ML-r2SCAN predicts that the (100) surface of MnNiO3 (Pnma) has an ionization energy of 6.21 eV.
ML-r²SCAN+rVV10 gives CuPtSbS$_{2}$ (Cmc2$_{1}$) an incompressibility of 113 GPa.
ML-r²SCAN with HSE06 band edges gives VCoSi/3C-SiC(110) (remark: this method failed a lab check) an electron injection barrier of 0.46 eV.
ML-r2SCAN predicts that the (114) face of Co$_{8}$Ni$_{3}$Al$_{5}$ (P4/mmm) has an electron work function of 4.83 eV.
ML-r2SCAN predicts that Ag$_{3}$Bi$_{4}$Pt$_{2}$O$_{14}$ (Fddd) has an estimated VBM–CBM gap of 0.00 eV.
ML-r²SCAN+rVV10 gives Mg2Hg2Te3PdI4 (C2, monoclinic) a CBM effective mass of 0.91 m_e.
ML-r2SCAN gives a-Al$_{12.9}$Ti$_{9.2}$La$_{7.7}$Zr$_{7}$O$_{63.2}$ (remark: a learned potential made the glass) a zero-frequency dielectric constant of 19.1.
ML-r²SCAN+rVV10 predicts that RbYCuSe$_{3}$ (P2$_{1}$/m) has an intraband plasma frequency of 1.66 eV.
ML-r²SCAN+rVV10 with HSE06 band edges gives tetragonal CaO$_{2}$(001) with a cubic ZrO$_{2}$(111) overlayer a band offset VBM(film) − VBM(substrate) of -0.88 eV.
an ML model of a learned potential predicts that a-Si$_{33.5}$Mg$_{1}$O$_{60.2}$N$_{5.2}$ has a density of 2.30 g/cm3.
ML-r2SCAN predicts that the (110) face of Cd$_{2}$As$_{2}$O$_{7}$ (C2/m) has an ionization energy of 7.45 eV.
ML-HSE06 + spin-orbit coupling predicts that the AlAsP (P fraction 0.3125)–InGaP (In fraction 0.3125) heterointerface, pseudomorphic on GaAs(001) (remark: this method failed a lab check) has a band offset CBM(second layer) − CBM(first layer) of 0.28 eV.